Properties predicted by machine learning for known or invented materials (not calculations)

The Pt_Ca defect in Ca₄TiN₄ in P1̄, No. 2 (defect formation energy minimized over growth conditions) was studied in ML-r2SCAN with HSE06 band edges (remark: further charges may be stable), where its defect formation energy with E_F halfway between the VBM and CBM equals 3.19 eV.